Q: What does ML-r2SCAN+U and HSE06 give for YPbO4 (space group P21/c)?
A: The electronic contribution to the dielectric constant is 4.80.

Task: estimate the ML-r2SCAN+rVV10 with HSE06 band edges result for a Sb (0001) contact to monolayer Bi2Se3 (remark: this method failed a lab check).
Answer: n-type barrier height -0.72 eV

Task: estimate the ML-DFT (r2SCAN) result for the neutral N vacancy (V_N) in ScCrN2 (space group #166) (N-rich).
Answer: E_form 3.30 eV

Q: What does ML-HSE06 with spin–orbit coupling give for Zn0.375Cd0.625Se/In0.5625Al0.4375As on Zn0.625Cd0.375Se(001) (remark: this method failed a lab check)?
A: The conduction band lineup (second layer measured from the first layer) is 0.37 eV.

Task: estimate the ML model of a calculation of effective masses (r2SCAN on HSE06's structure, without spin-orbit coupling) result for WIr14O24 (space group #1).
Answer: average hole effective mass 2.98 m0

Q: What does ML-DFT-PBEsol give for the (103) surface of MgIrAs (space group I4/mmm)?
A: The surface formation energy is 0.94 J/m².

Q: What does ML-DFT (r2SCAN) give for Cs3TeBr (space group #221)?
A: The shear modulus G is 5.8 GPa.

Task: estimate the ML-r2SCAN, quasi-harmonic to first order result for zinc thioaluminate (ZnAl2S4) (space group #7).
Answer: average linear CTE at 300 K (r2SCAN) 7.5 ppm/°C